Wherever a method is named below, the value is a machine-learned estimate of what it would give, not a calculation or measurement. Some random noise has been added.

The short answer is that the surrogate DFT-HSE06 binding energy E_b (positive if bound) for neutral pair from neutral constituents for Sn_Si–Se_N in β-silicon nitride is 0.92 eV.
Evaluating the pair binding energy (positive if bound) for neutral pair from neutral constituents for a B–Fe defect pair (B(Sc)–Fe(i)) in cubic scandium oxide with surrogate DFT-HSE06 gives about 2.1 eV.
The surrogate DFT-HSE06 number for the pair binding energy (neutral pair from neutral constituents, positive = bound) of Y on Al's site next to interstitial B in α-Al2O3 (R-3c) is about 1.3 eV.
We consider the niobium-on-Mo substitution with substitutional ruthenium on the Mo site as its nearest neighbour in 1L-MoS2, for which the surrogate DFT-HSE06 defect-pair binding energy (all species neutral, positive for attraction) is 0.7 eV.
According to surrogate DFT-HSE06, the binding energy (energy released on pairing) for neutral defects for the Ge_In–Zn_i pair in zinc-blende InP equals 0.5 eV.
Applied to the B_i–C_P pair in zincblende gallium phosphide, surrogate DFT-HSE06 gives the binding energy (positive if they attract) (between neutral defects) as 3.5 eV.
The entry for an extra ruthenium atom on the monolayer in the first coordination shell of niobium substituting for Te in 1L-MoTe2 records the surrogate DFT-HSE06 neutral-pair binding energy (positive when the pair is more stable than its separate neutral parts) as 1.4 eV.
Property: binding energy (energy released when two neutral defects form a neutral pair); system: the 1NN complex of a single tellurium atom replacing S with an adsorbed aluminum atom in 1L-MoS2; surrogate DFT-HSE06 value: 0.3 eV.
According to surrogate DFT-HSE06, the E_bind for neutral pair from neutral constituents (positive = bound) for Be on Ga's site next to Co on Ga's site in zinc-blende GaP (F-43m) equals about 0.3 eV.
Modelling a Br-for-C substitution paired with a Be-for-Si substitution in 3C-carborundum (F-43m) with surrogate DFT-HSE06, one finds that the pair binding energy (neutral pair from neutral constituents, positive means attraction) is about 5.4 eV.
With exchange and correlation described by surrogate DFT-HSE06, the binding energy (positive if they attract) (between neutral defects) for an As-for-O substitution complexed with a N-for-O substitution in tetragonal OSn is -0.2 eV.
Our surrogate DFT-HSE06 estimate of the binding energy Eb for neutral defects (> 0 is attractive) for germanium-site strontium complexed with interstitial chromium in rutile germanium oxide is about 5.92 eV.
For reference, the surrogate DFT-HSE06 E_b (positive if bound) for neutral defects for a N vacancy adjacent to Zr at an interstitial site (V_{N}–Zr_{i}) in h-BN (No. 194) is about 3.23 eV.
The surrogate DFT-HSE06 result for the binding energy (positive if they attract) (between neutral defects) of P on O's site next to interstitial vanadium in rutile TiO2 (P42/mnm) is about 1.9 eV.
